Estimates, from a fitted model

For each compound: ML-estimated band gap energy [eV]; ML-estimated enthalpy of formation from the elements [eV atom⁻¹]; ML-estimated bulk modulus B [GPa]; ML-estimated elastic modulus [gigapascals]; ML-estimated melting point [kelvin]
Cs0.6K1.4CN2 = 4.18 -0.53 30 29 882
Zn(BrO3)2 = 4.87 -0.36 21 38 538
NaTaSi0.04Ge0.96O5 = 4.38 -2.54 90 130 1555
RbYHgSe3 = 2.44 -1.39 31 43 1235
Na2Sc2SnS6 = 2.07 -1.54 42 58 1227
B0.94C0.06I3 = 3.14 -0.07 7.8 11 342
AlAs0.53P0.47 = 2.16 -0.71 80 110 2110
CdRuO3 = 0.36 -1.22 200 170 1544
Ba2LuNb0.7Ta0.3O6 = 3.84 -3.45 150 220 2638
Sr7Au3O9F5 = 2.48 -2.55 90 110 1531
Sr3Sc2Cu2Se2O5 = 2.83 -2.69 90 120 1834
Na3WBrO4 = 4.80 -2.19 35 44 1099
Tl2Fe3Pb4Cl16 = 2.71 -1.23 24 27 732
Mn2As2O9 (Cc) = 1.83 -1.61 64 110 1140
Ca0.5Sr0.5SO4 = 8.14 -2.49 56 68 1280
Ho3CoAg4Te8 = 0.53 -0.80 46 53 1302